Task: estimate the ML-r²SCAN result for a neutral Zn-site vacancy in ZnSe<sub>2</sub> (zinc diselenide) in #205 (Zn-rich).
Answer: formation energy 1.76 eV

Task: estimate the ML-r²SCAN result for a neutral Pd-site vacancy in PdY<sub>2</sub>Te in #160 (Pd-rich).
Answer: formation energy 1.90 eV

Task: estimate the ML-r²SCAN result for a neutral N-site vacancy in ε-nickel nitride (N-rich).
Answer: formation energy 0.59 eV

Q: What does ML-r²SCAN give for a neutral Se vacancy in Sc6GeSe3 in P21/m (Se-rich)?
A: The formation energy is 4.28 eV.

Task: estimate the ML-r²SCAN result for a neutral O-site vacancy in NaMgTi<sub>2</sub>Si<sub>2</sub>Sn<sub>2</sub>O<sub>12</sub> in #14 (O-rich).
Answer: formation energy 4.52 eV

Task: estimate the ML-r²SCAN result for a neutral As-site vacancy in Au<sub>2</sub>La<sub>2</sub>As<sub>3</sub> in #116 (As-rich).
Answer: formation energy 1.32 eV

Q: What does ML-r²SCAN give for a neutral Mn-site vacancy in AlPt<sub>5</sub>Mn<sub>2</sub> in #55 (Mn-rich)?
A: The formation energy is 2.42 eV.

Q: What does ML-r2SCAN+rVV10 give for a neutral Se-site vacancy in AgNaSe in #129 (Se-rich)?
A: The formation energy is 2.38 eV.

Task: estimate the ML-r²SCAN result for a neutral Ba-site vacancy in Ni<sub>4</sub>ScBa<sub>5</sub>O<sub>15</sub> in #8 (Ba-rich).
Answer: formation energy 9.36 eV

Q: What does ML-r²SCAN give for a neutral Si vacancy in Rh2Si in Pnma (Si-rich)?
A: The formation energy is 3.66 eV.

Q: What does ML-r²SCAN give for a neutral N vacancy in B4TlN5 in C2221 (N-rich)?
A: The formation energy is 3.93 eV.

Q: What does ML-r²SCAN give for a neutral carbon vacancy (VC) in orthorhombic C₄H₉O₃ReS in #19 (at the C-rich extreme)?
A: The formation energy is 0.22 eV.

Task: estimate the ML-r²SCAN result for a neutral Te-site vacancy in Sc<sub>9</sub>Zr<sub>4</sub>Si<sub>3</sub>Te<sub>12</sub> in #1 (Te-rich).
Answer: formation energy 3.55 eV

Task: estimate the ML-r²SCAN result for a neutral N-site vacancy in PdCd<sub>3</sub>N in #174 (N-rich).
Answer: formation energy 0.11 eV

Q: What does ML-r²SCAN give for a neutral N vacancy in Mg7Ti22TaW3N33 in Cm (N-rich)?
A: The formation energy is 0.85 eV.

Q: What does ML-r2SCAN+rVV10 give for a neutral F-site vacancy in Cs<sub>4</sub>IF<sub>3</sub> in #65 (F-rich)?
A: The formation energy is 6.15 eV.

Task: estimate the ML-r²SCAN result for a neutral P-site vacancy in V<sub>4</sub>ScP<sub>5</sub> in #12 (P-rich).
Answer: formation energy 2.62 eV

Task: estimate the ML-r2SCAN+rVV10 result for a neutral N-site vacancy in ZnBa<sub>8</sub>N<sub>2</sub> in #12 (N-rich).
Answer: formation energy 1.86 eV

Task: estimate the ML-r²SCAN result for a neutral Al-site vacancy in AgAl in #129 (Al-rich).
Answer: formation energy 0.80 eV

Task: estimate the ML-r²SCAN result for a neutral Ge-site vacancy in CaBaGe in #62 (Ge-rich).
Answer: formation energy 3.01 eV

Task: estimate the ML-r²SCAN result for a neutral N-site vacancy in Mg<sub>2</sub>LuN<sub>2</sub> in #164 (N-rich).
Answer: formation energy 4.21 eV

Q: What does ML-r2SCAN+rVV10 give for a neutral Er-site vacancy in RhMoEr<sub>3</sub>Si<sub>4</sub> in #174 (Er-rich)?
A: The formation energy is 4.45 eV.

Task: estimate the ML-r²SCAN result for a neutral Y vacancy in YGaO3 in P63cm (Y-rich).
Answer: formation energy 14.65 eV

Task: estimate the ML-r²SCAN result for a neutral In-site vacancy in Rh<sub>5</sub>CrIn<sub>2</sub>Si<sub>2</sub> in #127 (In-rich).
Answer: formation energy 1.85 eV

Task: estimate the ML-r²SCAN result for a neutral O-site vacancy in MgAgP<sub>2</sub>O<sub>7</sub> in #5 (O-rich).
Answer: formation energy 1.94 eV

Q: What does ML-r²SCAN give for a neutral Y-site vacancy in Nb<sub>4</sub>Cu<sub>2</sub>Y<sub>5</sub> in #55 (Y-rich)?
A: The formation energy is 2.29 eV.

Task: estimate the ML-r2SCAN+rVV10 result for a neutral Te-site vacancy in Mg<sub>2</sub>Ca<sub>6</sub>S<sub>2</sub>Te<sub>5</sub> in #166 (Te-rich).
Answer: formation energy 4.40 eV

Task: estimate the ML-r²SCAN result for a neutral Ti vacancy in Ru7Ti in Im-3m (Ti-rich).
Answer: formation energy 4.31 eV

Q: What does ML-r²SCAN give for a neutral Ag-site vacancy in AgSbS in #8 (Ag-rich)?
A: The formation energy is 0.26 eV.

Task: estimate the ML-r²SCAN result for a neutral In-site vacancy in In<sub>5</sub>Pt<sub>3</sub> in #87 (In-rich).
Answer: formation energy 1.22 eV

Task: estimate the ML-r²SCAN result for a neutral Se-site vacancy in Ta<sub>4</sub>Hf<sub>2</sub>C<sub>3</sub>Se<sub>5</sub> in #164 (Se-rich).
Answer: formation energy 3.11 eV

Task: estimate the ML-r2SCAN+rVV10 result for a neutral Tl-site vacancy in Tl<sub>3</sub>GaSb<sub>4</sub> in #215 (Tl-rich).
Answer: formation energy 1.02 eV